Estimated by a model fitted to DFT

| Formula | Theory | Remark | Work of separation [J/m²] |
|---|---|---|---|
| Ca(111) on PdSi(011) (MnP structure) | ML-estimated r²SCAN+rVV10 | this method has passed no lab check, and failed one on pairs that react | 2.54 |
| Tl(0001) on B-ended ScB2(0001) (aluminium diboride structure) | ML-estimated r²SCAN+rVV10 | this method has passed no lab check, and failed one on pairs that react | 1.96 |
| MgAg(110) (Pm-3m) deposited on Cu₃VSe₄(110) (P-43m) | ML-estimated r²SCAN+rVV10 | this method failed a lab check: work of separation | 1.06 |
| TiAl₃(001) (I4/mmm) deposited on InPO₄(011) (Cmcm) | ML-estimated r²SCAN+rVV10 | this method failed a lab check: work of separation | 2.12 |
| Pa(101) (I4/mmm) deposited on Mo₂C(101) (Pbcn) | ML-estimated r²SCAN+rVV10 | - | 5.08 |
| Pd₇Se₄(010) (P2₁2₁2) deposited on CdUO₄(010) (Cmmm) | ML-estimated r²SCAN+rVV10 | this method failed a lab check: work of separation | 0.88 |
| MgO(100) (Fm-3m) deposited on ZnWO₄(010) (P2/c) | ML-estimated r²SCAN+rVV10 | - | 0.61 |
| SmRh(100) (Pm-3m) deposited on AgYTe₂(001) (P-42₁m) | ML-estimated r²SCAN+rVV10 | this method failed a lab check: work of separation | 1.92 |
| Mo₅Si₃(110) (I4/mcm) deposited on CoAl(110) (Pm-3m) | ML-estimated r²SCAN+rVV10 | - | 3.98 |
| SrMg(110) (Pm-3m) deposited on PtGe(011) (Pnma) | ML-estimated r²SCAN+rVV10 | - | 2.23 |
| Pnma PtGe(001) on Pm-3m YAg(110) | ML-estimated r²SCAN+rVV10 | - | 2.6 |
| P4/nmm SnO(001) on P-3m1 HfSe2(0001) | ML-estimated r²SCAN+rVV10 | - | 0.26 |